Estimates for ideal, clean interfaces

ML-r²SCAN+rVV10 predicts that fcc Au (100) covered by cubic PrB6 (111) has a separation work of 1.86 J/m².

ML-r²SCAN+rVV10 gives orthorhombic Y3Ge4 (001) covered by tetragonal Sn (110) a separation work of 1.51 J/m².

ML-r²SCAN+rVV10 gives ZrSi2-type HfGe2 (010) covered by cubic HoTl (100) a separation work of 3.28 J/m².

ML-r²SCAN+rVV10 predicts that Fm-3m Rb2PtCl6(110) on Pm-3m SrTiO3(110) has a separation work of 0.27 J/m².

ML-r²SCAN+rVV10 predicts that D022 NbGa3 (112) covered by bcc Na (100) has a separation work of 1.09 J/m².

ML-r²SCAN+rVV10 predicts that P63/mmc Pr(0001) on Cmc21 WP2(021) has a separation work of 3.27 J/m².

ML-r²SCAN+rVV10 gives hexagonal ZrNi3 (10-10) covered by tetragonal FePt (001) a separation work of 4.66 J/m².

ML-r²SCAN+rVV10 gives Pnma Cr3C(001) on Fm-3m CaF2(111) (remark: this method failed a lab check: work of separation) a separation work of 0.79 J/m².

ML-r²SCAN+rVV10 predicts that Fm-3m NaBr(100) on Fm-3m MgS(100) has a separation work of 0.23 J/m².

ML-r²SCAN+rVV10 gives rhombohedral Al2O3 (01-12) covered by cubic TaC (100) (remark: this method failed a lab check: work of separation) a separation work of 1.02 J/m².

ML-r²SCAN+rVV10 predicts that orthorhombic MgB4 (100) covered by rhombohedral Bi2GeTe4 (0001) has a separation work of 0.5 J/m².

ML-r²SCAN+rVV10 gives hexagonal Pd2Si (11-21) covered by orthorhombic Hf3AlN (001) a separation work of 3.57 J/m².